{"formula": "Mg8NiZn2", "sg": "C2/m, #12", "xc": "ML-r2SCAN", "shear modulus μ [GPa]": 25.1}
{"formula": "YTm2CrIn2S9", "sg": "C2, #5", "xc": "ML-r²SCAN+rVV10", "shear modulus μ [GPa]": 31.1}
{"formula": "Ca2La4Mg18Si9", "sg": "C2/m, #12", "xc": "ML-r2SCAN", "shear modulus μ [GPa]": 40.5}
{"formula": "RbZr4PbSb3", "sg": "P-43m", "xc": "ML-r²SCAN+rVV10", "shear modulus μ [GPa]": 23.0}
{"formula": "Sm3ZrSb5", "sg": "P6_3/mcm, #193", "xc": "ML-PBEsol", "shear modulus μ [GPa]": 36.9}
{"formula": "LiSnO4·3H2O", "sg": "P6_3mc, #186", "xc": "ML-r²SCAN+rVV10", "shear modulus μ [GPa]": 25.3}
{"formula": "Mg2Zr9TiO3", "sg": "C2/m, #12", "xc": "ML-r2SCAN", "shear modulus μ [GPa]": 62}
{"formula": "ZrTa3B6", "sg": "Amm2", "xc": "ML-r2SCAN", "shear modulus μ [GPa]": 232}
{"formula": "Hf8Zr2MoC7", "sg": "C2/m", "xc": "ML-r2SCAN", "shear modulus μ [GPa]": 117}
{"formula": "Ba2FeSiAs6Rh12", "sg": "R3m, #160", "xc": "ML-r2SCAN", "shear modulus μ [GPa]": 57}
{"formula": "CaMoO4", "sg": "I41/a", "xc": "ML-r²SCAN+U", "shear modulus μ [GPa]": 41.6}
{"formula": "Na2FeSO4", "sg": "P2/m, #10", "xc": "ML-r²SCAN+U", "shear modulus μ [GPa]": 37.2}